{"compound": "amorphous Hf0.92Y0.06Ti0.02O1.97", "method": "ML-r2SCAN meta-GGA", "remark": "a learned potential made the glass", "static dielectric constant": 19}
{"compound": "amorphous Nb0.63H0.25N0.12 (density 2.341 g/cm³)", "method": "ML-r2SCAN meta-GGA", "remark": "a learned potential made the glass", "static dielectric constant": 17}
{"compound": "amorphous Se0.5Ge0.39As0.11", "method": "ML-r2SCAN meta-GGA", "remark": "a learned potential made the glass", "static dielectric constant": 15}
{"compound": "amorphous Cr53B47 at 2.986 g/cm³", "method": "ML-r2SCAN meta-GGA", "remark": "a learned potential made the glass", "static dielectric constant": 15}
{"compound": "amorphous Sn0.59Ge0.23Pb0.18", "method": "ML-r2SCAN meta-GGA", "remark": "a learned potential made the glass", "static dielectric constant": 29}
{"compound": "amorphous Ti57Si18Ta15B10 oxynitride with 33% N", "method": "ML-r2SCAN meta-GGA", "remark": "a learned potential made the glass", "static dielectric constant": 21}
{"compound": "amorphous Ga11Se77S12", "method": "ML-r2SCAN meta-GGA", "remark": "a learned potential made the glass", "static dielectric constant": 9}
{"compound": "amorphous Al0.6Ti0.31Si0.09O1.7", "method": "ML-r2SCAN meta-GGA", "remark": "a learned potential made the glass", "static dielectric constant": 12}